formula & space group & system & theory & remark & result \\
\hline
MnCu3 & #221 & - & ML-r²SCAN & - & average linear thermal expansivity at T = 300 K 16 ×10⁻⁶ K⁻¹ \\
Nb5Ni3AgRu6Pt3(121) slab & #82 & - & ML-r²SCAN & - & surface energy per unit area 2.4 J/m² \\
Li7H5O & #63 & Li-on-H antisite & ML-r2SCAN+rVV10 with HSE06 band edges & further charges may be stable & (0/−1) charge transition level above the VBM 3.9 eV \\
TaF4(001) slab & #139 & from the bulk band edges & ML-HSE & - & IP 6.9 eV \\
YCoBAsRuO9 & #166 & - & ML-r2SCAN+U & - & bulk modulus B 185 GPa \\
KSn3Te4 & #65 & - & ML-r²SCAN & - & predicted band-gap energy 0.0 eV \\
K3NaTl2Cl6 & #12 & - & ML-r2SCAN+rVV10 & - & m_h 4 m_0 \\
Hf6NiSn2(11-21) slab & #189 & - & ML-r²SCAN & - & surface energy per unit area 1.8 J/m² \\
a-ZrO2 with a crystalline Ta3Hf overlayer & - & - & ML-r²SCAN & a learned potential made the glass; this method failed a lab check & gate electrode EWF 3.6 eV \\
CaHf0.25Sn0.75O3/SrHf0.5Ti0.5O3 heterojunction, pseudomorphic on LaAl0.75Y0.25O3(001) & - & - & an ML model of a dielectric-dependent hybrid + spin-orbit coupling & this method failed a lab check & valence band lineup (CaHf0.25Sn0.75O3 measured from SrHf0.5Ti0.5O3) -0.5 eV \\
KMnBi6Mo5O26 & #2 & - & ML-r2SCAN+U & - & formation energy from the elements -1.8 eV/atom \\
KF (100) on a CdTe (110) substrate & - & - & ML-r2SCAN+rVV10 with HSE06 band edges & - & valence band lineup (KF measured from CdTe) -3.8 eV \\
Ba3Nb5O14N & #8 & - & ML-r²SCAN & - & r2SCAN high-frequency relative permittivity 5.3 \\
ZrPt3 on InAs(001) & - & - & ML-r2SCAN with HSE06 band edges & this method failed a lab check & barrier height Φ_Bn -0.3 eV \\
W (110)/SiC (110) (zinc blende structure) & - & - & ML-r2SCAN+rVV10 & this method failed a lab check & ideal work of separation (W_sep) 4.2 J/m² \\
Al18ZnGa5Cu3Ni6 & #8 & - & ML-r²SCAN & - & predicted band-gap energy 0.0 eV \\
LaY2Mn3Ge3 & #107 & - & ML-r²SCAN & - & ρ(300 K) 144 μΩ·cm \\
Ca8Mo7WSe4O28 & #88 & vacancy on the Mo sublattice & ML-r2SCAN with HSE06 band edges & further charges may be stable & (0/−1) charge transition level above the VBM 1.5 eV \\
Rb10AsNS8Cl4(031) slab & #44 & - & ML-r²SCAN & - & IP 3.9 eV \\
Hf2N2O & #194 & - & ML-r²SCAN & without LO-TO splitting & highest optical phonon frequency at Γ 755 cm⁻¹ \\
CrMnCoGa(100) slab & #216 & - & ML-r²SCAN & - & WF 3.9 eV \\
Ti0.86Al0.14O1.93 glass & - & - & ML-r²SCAN & a learned potential made the glass & static relative permittivity 27 \\
Nb2VN3(20-21) slab & #187 & - & ML-r²SCAN & - & surface energy per unit area 2.7 J/m² \\
Mn3Co5N2 & #8 & - & ML-r²SCAN & - & formation energy from the elements -0.1 eV/atom \\
Ba6AuP2N & #14 & - & ML-r2SCAN+rVV10 & - & bulk modulus B 31 GPa \\
GeV2O6(001) slab & #2 & - & ML-r²SCAN & - & WF 6.0 eV \\
MoSi2 (110)/K2Te (111) Schottky contact & - & - & ML-r2SCAN+rVV10 with HSE06 band edges & this method failed a lab check & barrier height Φ_Bn 0.8 eV \\
VOF3 & #14 & vacancy on the F sublattice & ML-r2SCAN+rVV10 with HSE06 band edges & further charges may be stable & (+1/0) charge transition level above the VBM 3.4 eV \\
Rh4AgIn5 & P4/mmm & - & ML-r²SCAN & - & modulus of rigidity (G) 47 GPa \\
KSrB5O9 & #14 & - & ML-r²SCAN & without LO-TO splitting & highest optical phonon frequency at Γ 1511 cm⁻¹ \\
amorphous Mg62N26B12 oxynitride with 33% N & - & - & ML-r²SCAN & a learned potential made the glass & static relative permittivity 10 \\
LiSrYbAlSbSe2 & #194 & - & ML-HSE & - & predicted band-gap energy 1.1 eV \\